crystal, space group, case, functional, remark, result
CsTe, P21/c, -, ML-r2SCAN, -, low-frequency dielectric constant 8
ZrIrSi, Pnma, "Ir–Si exchange defect, charge: 0", ML-r2SCAN, -, close anti-site pair energy 2.4 eV
CoSi2(111) on a Cd2GeAs4(100) substrate, -, -, ML-r2SCAN+rVV10 with HSE06 band edges, this method failed a lab check, φBn 0.5 eV
RhAl13, C2/m, -, ML-r2SCAN, -, intraband plasma frequency 5.9 eV
a-Se0.77As0.13Si0.1, -, -, ML-r2SCAN+rVV10, a learned potential made the glass, E_form -0.1 eV atom⁻¹
amorphous Mo71Al22S7 oxide, -, -, ML-r2SCAN+rVV10, a learned potential made the glass, Young's modulus E 45 GPa
KNbO3/KxNa1−xSbO3 (x = 0.5) interface (substrate: KTa0.5Nb0.5O3(001)), -, -, an ML model of a dielectric-dependent hybrid + SOC, this method failed a lab check, band offset CBM(second layer) − CBM(first layer) -1.4 eV
Zr3CoIr, C2/m, -, ML-r2SCAN, -, formation energy -0.5 eV atom⁻¹